monoclinic Na3InSb2O8 [C2/m, monoclinic] / ML-r2SCAN / effective mass (holes): 5 m_e
orthorhombic CuBa2O3 [Immm, orthorhombic], O vacancy diffusion, ion charge: -2, path: the easiest / ML-r2SCAN on a learned potential's paths / migration energy: 1.1 eV
NaTaO3/Ba0.5Sr0.5Hf0.75Ti0.25O3 on SrTiO3(001) / an ML model of a dielectric-dependent hybrid with spin–orbit coupling (remark: this method failed a lab check) / VBM of NaTaO3 relative to Ba0.5Sr0.5Hf0.75Ti0.25O3: -0.1 eV
monoclinic Zn15Sc9SrGe8 [P2/m, monoclinic] / ML-r2SCAN / plasma energy: 2.7 eV